Predictions of a model fitted to DFT for known or invented materials (not calculations):

crystal  theory  remark  density [g/cm³]
amorphous Sb33Ga9Te58  ML-r²SCAN+rVV10  a learned potential made the glass  5.72
amorphous (La2O3)0.38(Ta2O5)0.32(Al2O3)0.3  ML-r²SCAN+rVV10  a learned potential made the glass  6.29
amorphous (GeO2)0.52(SiO2)0.48  ML-r²SCAN+rVV10  a learned potential made the glass  2.97
amorphous Ge31Si9Sb9S51  ML-r²SCAN+rVV10  a learned potential made the glass  3.42
amorphous Y82Si18 oxide  ML-r²SCAN+rVV10  a learned potential made the glass  4.78
amorphous Sn0.8La0.2O1.478N0.281  ML-r²SCAN+rVV10  a learned potential made the glass  6.47
a-Hf-Zr-Al-Si-O-N (cation ratio Hf:Zr:Al:Si = 35:29:20:16, N/(N+O) = 0.71)  ML-r²SCAN+rVV10  a learned potential made the glass  6.60
amorphous Ti73Ca16Mo6W5  ML-DFT-r2SCAN  a learned potential made the glass  4.60
amorphous (Al2O3)0.418(TiO2)0.397(CaO)0.184  ML-r²SCAN+rVV10  a learned potential made the glass  3.33
amorphous Al0.33Sr0.3Hf0.28Zr0.09O0.629N0.604  ML-r²SCAN+rVV10  a learned potential made the glass  5.67
amorphous Bi14As81Se5  ML-r²SCAN+rVV10  a learned potential made the glass  5.50
amorphous Ni39Fe28Ta15P18  ML-DFT-r2SCAN  a learned potential made the glass  9.72